| formula | functional | remark | predicted Tauc bandgap Eg [eV] |
|---|---|---|---|
| amorphous As32Ag26Ge42 | ML-r²SCAN with HSE06's shift | a learned potential made the glass; this method failed a lab check | 0.36 |
| amorphous Si₂₄Mg₉Ti₆₇ | ML-r²SCAN with HSE06's shift | a learned potential made the glass; this method failed a lab check | 2.91 |
| amorphous Ge21Te57S22 | ML-r²SCAN with HSE06's shift | a learned potential made the glass; this method failed a lab check | 0.77 |
| amorphous N91Te9 oxide | ML-r²SCAN with HSE06's shift | a learned potential made the glass; this method failed a lab check | 4.17 |
| amorphous Y70Ti24W6 oxide | ML-r²SCAN with HSE06's shift | a learned potential made the glass; this method failed a lab check | 4.41 |
| amorphous 88GeO₂–12ZrO₂ (mol%) | ML-r²SCAN with HSE06's shift | a learned potential made the glass; this method failed a lab check | 5.01 |
| amorphous 44.9Al₂O₃–26.1MgO–21.7SiO₂–7.2CaO (mol%) | ML-r²SCAN with HSE06's shift | a learned potential made the glass; this method failed a lab check | 5.55 |
| amorphous 75.4TeO₂–19.9SiO₂–4.7Al₂O₃ (mol%) | ML-r²SCAN with HSE06's shift | a learned potential made the glass; this method failed a lab check | 3.70 |
| amorphous Ge₃₅Zr₆₅ | ML-r²SCAN with HSE06's shift | a learned potential made the glass; this method failed a lab check | 2.79 |
| amorphous Y₀.₆₇Hf₀.₂₆Si₀.₀₇O₀.₇₆₄N₀.₆ | ML-r²SCAN with HSE06's shift | a learned potential made the glass; this method failed a lab check | 3.38 |
| amorphous 40.8La₂O₃–43.7HfO₂–15.5ZrO₂ (mol%) | ML-r²SCAN with HSE06's shift | a learned potential made the glass; this method failed a lab check | 5.28 |
| amorphous Ta50Ge34Fe16 oxide | ML-r²SCAN with HSE06's shift | a learned potential made the glass; this method failed a lab check | 4.68 |
| amorphous Si10S47Al43 | ML-r²SCAN with HSE06's shift | a learned potential made the glass; this method failed a lab check | 2.74 |
| amorphous As₃₉Bi₃₉S₂₂ | ML-r²SCAN with HSE06's shift | a learned potential made the glass; this method failed a lab check | 0.78 |
| amorphous Zr₃₀As₉S₄₅Lu₁₆ | ML-r²SCAN with HSE06's shift | a learned potential made the glass; this method failed a lab check | 2.57 |
| amorphous Ge16Se29Te18S37 | ML-r²SCAN with HSE06's shift | a learned potential made the glass; this method failed a lab check | 1.35 |
| amorphous Si₀.₈₄B₀.₁₆O₁.₇₈N₀.₀₉₄ | ML-r²SCAN with HSE06's shift | a learned potential made the glass; this method failed a lab check | 7.20 |
| amorphous 75.9SiO₂–17.1ZrO₂–7Al₂O₃ (mol%) | ML-r²SCAN with HSE06's shift | a learned potential made the glass; this method failed a lab check | 5.94 |
| amorphous Sb₁₅Se₆₅S₂₀ | ML-r²SCAN with HSE06's shift | a learned potential made the glass; this method failed a lab check | 1.39 |
| amorphous 18.3La₂O₃–34.3HfO₂–27.2ZrO₂–20.1SiO₂ (mol%) | ML-r²SCAN with HSE06's shift | a learned potential made the glass; this method failed a lab check | 5.50 |
| amorphous Ge57Si21Te13Se9 | ML-r²SCAN with HSE06's shift | a learned potential made the glass; this method failed a lab check | 0.60 |
| amorphous 55SiO₂–39ZrO₂–6TiO₂ (mol%) | ML-r²SCAN with HSE06's shift | a learned potential made the glass; this method failed a lab check | 5.01 |
| amorphous In₄₅Te₂₅S₃₀ | ML-r²SCAN with HSE06's shift | a learned potential made the glass; this method failed a lab check | 0.93 |
| amorphous Fe45Mg28Sn19Hf8 oxide | ML-r²SCAN with HSE06's shift | a learned potential made the glass; this method failed a lab check | 3.78 |
| amorphous TiO₁.₀₂₁N₀.₆₅₃ | ML-r²SCAN with HSE06's shift | a learned potential made the glass; this method failed a lab check | 2.97 |
| amorphous 38In₂O₃–27.3Sc₂O₃–34.7SnO₂ (mol%) | ML-r²SCAN with HSE06's shift | a learned potential made the glass; this method failed a lab check | 3.03 |
| amorphous Ge₃₆As₂₃Te₂₂Se₁₉ | ML-r²SCAN with HSE06's shift | a learned potential made the glass; this method failed a lab check | 0.65 |
| amorphous Sb₃₃Ge₂₈Te₃₉ | ML-r²SCAN with HSE06's shift | a learned potential made the glass; this method failed a lab check | 0.34 |
| amorphous 67.4SiO₂–22.1TiO₂–7.2B₂O₃–3.3Al₂O₃ (mol%) | ML-r²SCAN with HSE06's shift | a learned potential made the glass; this method failed a lab check | 4.82 |
| amorphous 37.8HfO₂–27.8ZrO₂–23.3SiO₂–11.1Ta₂O₅ (mol%) | ML-r²SCAN with HSE06's shift | a learned potential made the glass; this method failed a lab check | 5.10 |
| amorphous 79HfO₂–16TiO₂–5BaO (mol%) | ML-r²SCAN with HSE06's shift | a learned potential made the glass; this method failed a lab check | 4.40 |
| amorphous Ge₂₄As₇La₃₉Se₃₀ | ML-r²SCAN with HSE06's shift | a learned potential made the glass; this method failed a lab check | 1.89 |